Machine-learning estimates, not calculations

We ran ML-HSE06 on the nearest-neighbour pair of the V_Si defect and substitutional Bi on the Ge site in zinc-blende SiGe [F-43m] (an ordered alloy) (remark: shallow levels aren't counted) and found that its +1/0 level, VBM-referenced is 0.06 eV.

When the Si vacancy adjacent to Al at a site normally held by Si in low quartz (SiO2) is calculated with ML-predicted HSE06, the binding energy for Al_Si(+1) + v_Si(0) → Al_Si–v_Si(+1) is 2.44 eV.

When Sr substituting for Ga next to Te occupying one P site in zinc-blende GaP is calculated with estimated HSE06, the binding energy associated with Sr_Ga(-1) + Te_P(+1) → Sr_Ga–Te_P(0) is 0.43 eV.

We ran estimated HSE06 on a vacancy of Si next to interstitial Fe in silicon and found that its equilibrium binding energy at mid-gap is 1.96 eV.

We ran estimated HSE06 on F on N's site next to interstitial vanadium (V, which isn't a vacancy) in wurtzite GaN [P63mc] (remark: shallow levels aren't counted) and found that its ε(3+/2+) − Ev is 1.66 eV.

When the S_O-Si_Al pair in rhombohedral perovskite LaAlO3 is calculated with estimated HSE06, the binding energy of the pair in charge state +3 is -0.16 eV.

When the Cl_Si-Pd_Si complex in 4H-SiC [P63mc] is calculated with estimated HSE06 (remark: shallow levels aren't counted), the position of the -2/-3 level above the VBM is 3.11 eV.

We ran ML-r2SCAN on interstitial P in the +3 charge state in θ-Al2O3 and found that its migration barrier is 1.86 eV.